Output of a DFT surrogate for known or invented materials:

Ta3Re2AuBi2B (P-62m) was studied in ML-r2SCAN meta-GGA, where its K_0 equals 141 GPa.